A fitted model's guesses (not calculations):

Task: estimate the ML-r2SCAN result for HfYCu in #129.
Answer: lowest unscreened intraband plasma energy over electric-field directions 2.47 eV

Q: What does ML-r2SCAN give for Cu2AuSn3S8 in R-3m?
A: The negative ratio of transverse to axial strain is 0.331.

Task: estimate the ML-r2SCAN+rVV10 shifted to the HSE06 gap result for Na2Y2Sn2HgBr13 in #4.
Answer: predicted onset energy in excess of the band gap E_g 0.074 eV

Task: estimate the ML-r2SCAN+rVV10 result for N4H18Mg12 in #15.
Answer: elastic stiffness constant C66 24.5 GPa

Task: estimate the ML-r2SCAN result for Cu3PdS4 in I-42m.
Answer: spin polarisation P(E_F) 1 %

Task: estimate the ML-r2SCAN result for Ti2Fe3P2 in #160.
Answer: predicted lowest direct bandgap 0.91 eV

Task: estimate the ML-r2SCAN+rVV10 result for Ag2CaS2 in #72.
Answer: V/N 21.1 Å³ per atom

Task: estimate the ML-r2SCAN result for CaNiPN in P4/nmm.
Answer: reflectivity (633 nm) 17.9 %

Task: estimate the ML-r2SCAN result for CuHfZrSe4 in #74.
Answer: total solar absorptance of an opaque surface 64.1 %

Q: What does ML-r2SCAN give for La2RuB10 in #55?
A: The volume-normalised absorption cross-section of a small spherical particle in water over 400–700 nm is 12.1 μm²/μm³.

Task: estimate the ML-r2SCAN+rVV10 result for CaBe4Te5 in #36.
Answer: E 68 GPa

Task: estimate the ML-r2SCAN result for Mg2CuSb3 in #115.
Answer: width of the photon-energy range with hyperbolic dispersion 0.254 eV